{"compound": "Ni3SeZr2(12-32) surface", "space_group": "R-3m", "method": "ML-r²SCAN", "work function [eV]": 3.73}
{"compound": "Ac3Bi7(103) surface", "space_group": "Immm", "method": "ML-r2SCAN+rVV10", "work function [eV]": 3.78}
{"compound": "C4PSi3(110) surface", "space_group": "P-43m", "method": "ML-PBEsol", "work function [eV]": 5.12}
{"compound": "Al3Pt4Tm2(010) surface", "space_group": "Cmce", "method": "ML-r²SCAN", "work function [eV]": 4.12}